Estimates, from a fitted model

Columns: ML-estimated low-frequency dielectric constant; ML-estimated fundamental gap [electron-volts]; ML-estimated shear modulus [gigapascals]
K2Mg2Si3F18: 4.8, 11.19, 24
HgNdP4O12: 8, 5.32, 30
Ca6Fe5Ge6H4O25: 11, 2.83, 42
C4S3Cl2: 4.5, 2.88, 5.2
MgLa4O7: 29, 5.19, 64
Sm3CrWS9: 20, 1.18, 37
Sr2La0.06Pr0.94SbO6: 17, 3.99, 62
Sr2PrNbO6: 33, 3.81, 61